Machine-learning estimates for real and hypothetical materials.

MgIn2SiN4 (#5) was studied in ML-r2SCAN, where its hole effective mass equals 1.31 m_0.

Within ML-r2SCAN+rVV10, neodymium oxybromide (#14) is found to have a hole effective mass of 2.20 m_0.

Mg2CdTe3 (#43) was studied in ML-r2SCAN, where its hole effective mass equals 0.94 m_0.

Within ML-r2SCAN+rVV10, Sr2SiS4 (P21/c) is found to have a hole effective mass of 2.11 m_0.